Estimated by a model fitted to DFT

ML-DFT-r2SCAN run on ZrO2 (zirconia) (P42/nmc, #137), migration of the B_Zr–V_Zr pair, tetragonal, q = -5 finished: migration barrier = 2.26 eV
ML-DFT-r2SCAN run on HfO2 (hafnium oxide) (P21/c, #14), migration of the rhenium interstitial, monoclinic, q = 0 finished: migration barrier = 2.66 eV
ML-estimated DFT-HSE06 run on InGaZnO4 (P2/m), Mg on In's site next to interstitial O, an ordered alloy (remark: shallow levels aren't counted) finished: transition level above valence band (0/-1) = 1.43 eV
ML-predicted DFT-HSE06 run on α-quartz SiO2 (P3221), Zr on Si's site next to interstitial Fe (remark: shallow levels aren't counted) finished: transition level above valence band (+2/+1) = 1.55 eV
ML-DFT-r2SCAN run on Y3Al5O12 (YAG) (Ia-3d, #230), migration of the iron interstitial, garnet, q = +2 finished: migration barrier = 0.78 eV
ML-estimated DFT-HSE06 run on wurtzite gallium nitride (P63mc, #186), B_Ga-Fe_i pair finished: binding energy (positive if they attract) (Fermi level at mid-gap) = 0.83 eV
ML-predicted DFT-HSE06 run on cubic gallium antimonide, C_Sb-Li_Ga pair finished: binding energy (positive if they attract) (Fermi level at the valence band's top) = -0.18 eV
surrogate DFT-HSE06 run on CuAu-I ordered InGaAs2 (P-4m2), Te on As's site next to interstitial C, an ordered alloy finished: binding energy (positive if they attract) (Fermi level at mid-gap) = 0.21 eV
surrogate DFT-r2SCAN run on BAs (F-43m), Ge migration by the vacancy mechanism, zinc-blende, on B's site, paired with a vacancy of B, charge 0 finished: migration barrier = 3.62 eV
surrogate DFT-HSE06 run on α-tin monoxide (P4/nmm, #129), In_Sn-Zr_Sn pair finished: binding energy (positive if they attract) (between neutral defects) = 0.02 eV
ML-estimated DFT-r2SCAN run on TaC (tantalum carbide) (Fm-3m, #225), vacancy-mediated vanadium diffusion on the carbon sublattice, rock-salt finished: migration barrier = 4.22 eV
ML-estimated DFT-HSE06 run on molybdenite (molybdenum disulfide) (P63/mmc, #194), N_S-Te_S pair (remark: shallow levels aren't counted) finished: transition level above valence band (0/-1) = 0.27 eV
surrogate DFT-HSE06 run on h-boron nitride (P63/mmc, #194), Al_B-W_B pair (remark: shallow levels aren't counted) finished: transition level above valence band (-1/-2) = 5.44 eV
estimated DFT-HSE06 run on monoclinic gallium oxide, C_i-Li_i pair finished: binding energy (positive if they attract) (C_i(+2) + Li_i(+1) → C_i–Li_i(+3)) = -0.51 eV
ML-predicted DFT-HSE06 run on β-Si3N4 (P63/m), Be on Si's site next to a vacancy of Si (remark: shallow levels aren't counted) finished: transition level above valence band (0/-1) = 1.27 eV
ML-predicted DFT-HSE06 run on zinc blende gallium arsenide, Li_Ga-Sr_Ga pair (remark: shallow levels aren't counted) finished: transition level above valence band (0/-1) = 0.27 eV